triclinic Ir2Rh2Se13Tm (P-1, No. 2) / ML-r²SCAN / states at the Fermi level: 0.336 per eV per atom
monoclinic Cu2Ni3Zn2 (C2/m, No. 12) / ML-r²SCAN / states at the Fermi level: 0.582 per eV per atom
AlGaNi9PtAu2 (C222) / ML-r²SCAN / states at the Fermi level: 0.81 per eV per atom
CuPtAsIn2 (Cmc21) / ML-r²SCAN / states at the Fermi level: 0.274 per eV per atom
PdCuAuRh (F-43m) / ML-r²SCAN / states at the Fermi level: 0.85 per eV per atom
LiLa2PtMg6 (P21/c) / ML-r²SCAN / states at the Fermi level: 0.597 per eV per atom
monoclinic Ag12Au5Cu (C2/m, No. 12) / ML-r²SCAN / states at the Fermi level: 0.251 per eV per atom
Ag4PdAl (Pnma) / ML-r²SCAN / states at the Fermi level: 0.286 per eV per atom